Surrogate-model predictions

{"formula": "InGaZnO4 (IGZO)", "sg": "P2/m, #10", "case": "Fe interstitial adjacent to W on the Zn site (Fe_i–W_Zn), ordered alloy structure", "xc": "ML-HSE06", "remark": "shallow levels aren't counted", "transition level above valence band (+2/+1) [eV]": 2.67}
{"formula": "diamond-cubic Ge", "sg": "Fd-3m", "case": "interstitial C next to interstitial Co", "xc": "ML-predicted HSE06", "remark": "shallow levels aren't counted", "transition level above valence band (0/-1) [eV]": 0.75}
{"formula": "rutile GeO2", "sg": "P42/mnm", "case": "Ag on Ge's site next to Sr on Ge's site", "xc": "ML-HSE06", "remark": "shallow levels aren't counted", "transition level above valence band (+1/0) [eV]": 0.46}
{"formula": "4H-silicon carbide", "case": "Na interstitial adjacent to a vacant Si site (Na_i–Va_Si)", "xc": "surrogate HSE06", "remark": "shallow levels aren't counted", "transition level above valence band (-2/-3) [eV]": 2.48}
{"formula": "alpha-tin monoxide", "case": "Mo on the Sn site adjacent to La on the Sn site (MoSn–LaSn)", "xc": "surrogate HSE06", "remark": "shallow levels aren't counted", "transition level above valence band (+1/0) [eV]": 0.57}
{"formula": "wurtzite zinc oxide", "sg": "P63mc, #186", "case": "C interstitial adjacent to P on the O site (C_i–P_O)", "xc": "ML-estimated HSE06", "remark": "shallow levels aren't counted", "transition level above valence band (+1/0) [eV]": 2.24}
{"formula": "rutile titanium dioxide", "sg": "P42/mnm, #136", "case": "Sc on the Ti site adjacent to F on the O site (ScTi–FO)", "xc": "surrogate HSE06", "remark": "shallow levels aren't counted", "transition level above valence band (+2/0) [eV]": 0.3}
{"formula": "monoclinic zirconia", "case": "Ti on the Zr site adjacent to Ba on the Zr site (TiZr–BaZr)", "xc": "surrogate HSE06", "remark": "shallow levels aren't counted", "transition level above valence band (-2/-3) [eV]": 4.38}